We used a machine-learned model to estimate what the named method would give for every value below; these are not calculations or measurements. Some random noise has been added.

For reference, the ML-predicted HSE06 pair binding energy for Pd on the Y sublattice as a nearest neighbour of the Y monovacancy in bixbyite Y2O3 (remark: all defects neutral) is about 1.11 eV.
Estimated segregation energy per atom (most stable interface position minus a position inside the semiconductor) for the V3Si/SiGe(001) interface with Bi at a site normally held by Si (remark: an idealized interface) (ML-predicted r2SCAN): -0.7 eV.
At the ML-predicted r2SCAN level, the minimum segregation energy (interface minus semiconductor interior, at the most favourable site) for the P-on-Si substitution at the junction of amorphous Zn0.7Zr0.3O1.3 and Si(001) (remark: an idealized interface; a learned potential made the glass) is -0.58 eV.
The pairing energy (isolated neutral defects minus neutral pair, positive if bound) for the As_O substitutional defect and the Au-on-Si substitution side by side in hafnon, HfSiO4, according to ML-predicted HSE06, is 4.5 eV.
With exchange and correlation described by ML-predicted r2SCAN+rVV10, the relaxed work of separation (impurity left on the energetically preferred surface) for Cr(110) bonded to α-cristobalite-type SiO2(111) with 5.7 atoms of H per square nanometre in between (remark: this method failed a lab check: a work of adhesion's change between two substrates) is about 1.22 J/m2.
